Machine-learning estimates, not calculations

Within estimated r²SCAN+rVV10, Fm-3m ScSe(100) on Pm-3m SrZrO3(100) (remark: this method failed a lab check: work of separation) is found to have an ideal work of separation (W_sep) of 0.8 J/m².

Within estimated r²SCAN+rVV10, P63/mcm Hf5Si3 (10-10) on Pm-3m Ca3SnO (110) (remark: this method failed a lab check: work of separation) is found to have an ideal work of separation (W_sep) of 1.2 J/m².

Pm-3m TiIr3(111) on Pm-3n V3Ge(100) was studied in estimated r²SCAN+rVV10, where its ideal work of separation (W_sep) equals 5.1 J/m².

Pm-3m YAg(100) on I4/mcm Fe2B(211) was studied in estimated r²SCAN+rVV10, where its ideal work of separation (W_sep) equals 3.9 J/m².

Within estimated r²SCAN+rVV10, Pnma CoB (001) on R-3m MoB2 (10-14) is found to have an ideal work of separation (W_sep) of 4.4 J/m².

Within estimated r²SCAN+rVV10, the Zn (0001)–N-ended Ta2N (−12−11) interface (remark: this method has passed no lab check, and failed one on pairs that react) is found to have a separation work of 2.1 J/m².

Within estimated r²SCAN+rVV10, Pnma La2TiO5(001) on P4/nmm WO3(001) is found to have an ideal work of separation (W_sep) of 0.6 J/m².

Pm-3m YAg (110) on I4/mmm Ca4P2O (001) was studied in estimated r²SCAN+rVV10 (remark: this method failed a lab check: work of separation), where its ideal work of separation (W_sep) equals 1 J/m².

Within estimated r²SCAN+rVV10, P63mc InN (11-20) on R-3m CuRhO2 (01-12) is found to have an ideal work of separation (W_sep) of 1.7 J/m².

Within estimated r²SCAN+rVV10, Fm-3m LaH2 (110) on Pm-3m HfIr3 (100) is found to have an ideal work of separation (W_sep) of 2.5 J/m².

Within estimated r²SCAN+rVV10, Pnma ZrPtGe (001) on I41/amd Sn (110) is found to have an ideal work of separation (W_sep) of 2.2 J/m².

Im-3m Mo (100) on P-6m2 NbN (10-10) was studied in estimated r²SCAN+rVV10, where its ideal work of separation (W_sep) equals 3.7 J/m².